Output of a DFT surrogate for real and hypothetical materials (not first-principles results)

[ML-r2SCAN] Sr₃Ni₂Cu₂P₄ in P-3m1: reflectance (450 nm) = 32.4 %
[ML-r²SCAN shifted to the HSE06 gap] Rb3NaBe4Bi4O12 in I-4: efficiency of an ideal solar cell 0.5 μm thick by direct absorption = 0.0 %
[ML-r2SCAN] LiScO2 in R-3m: r2SCAN gap without the coupling = 4.55 eV
[ML-r²SCAN+rVV10] Ba₃OSe₂ in Pbcn: estimated least direct gap slope with log volume = 1.49 eV